Machine-learning estimates, not calculations

Ru migration by the interstitial mechanism in YOF in R-3m (rhombohedral, charge +1) was studied in ML-r²SCAN, where its migration barrier equals 1.99 eV.
S migration by the interstitial mechanism in MgO in Fm-3m (rock-salt, charge -2) was studied in ML-predicted r²SCAN, where its migration barrier equals 1.86 eV.
$\mathrm{Mo_{i}}$ diffusion in diamond-cubic carbon (doubly positive) was studied in surrogate r²SCAN, where its migration barrier equals 3.34 eV.
Si migration by the vacancy mechanism in AlAs in F-43m (zinc-blende, on As's site, paired with a vacancy of As, charge +2) was studied in estimated r²SCAN, where its migration barrier equals 2.24 eV.
Within estimated r²SCAN, $\mathrm{Ag_{i}}$ diffusion in wurtzite aluminum nitride (doubly positive) is found to have a migration barrier of 1.03 eV.
Within ML-predicted HSE, $\mathrm{In_{i}}$ diffusion in rutile germanium oxide (triply positive) is found to have a migration barrier of 0.64 eV.
Within ML-r²SCAN, interstitial vanadium diffusion in 4H-silicon carbide (singly positive) is found to have a migration barrier of 2.84 eV.
Within ML-estimated r²SCAN, $\mathrm{H_{i}}$ diffusion in tetragonal stannous oxide (singly negative) is found to have a migration barrier of 0.59 eV.
$\mathrm{H_{i}}$ diffusion in wurtzite gallium(III) nitride (singly negative) was studied in surrogate HSE, where its migration barrier equals 1.59 eV.
Migration of the $\mathrm{S_{O}}$–$\mathrm{V_{O}}$ pair in zircon-type hafnium orthosilicate (doubly negative) was studied in ML-predicted r²SCAN, where its migration barrier equals 4.39 eV.
$\mathrm{B_{i}}$ diffusion in ordered crystalline IGZO (singly negative) was studied in estimated r²SCAN, where its migration barrier equals 1.43 eV.
Within ML-estimated r²SCAN, N migration by the interstitial mechanism in HfZrO4 in Pc (ordered ferroelectric, charge -1) is found to have a migration barrier of 0.89 eV.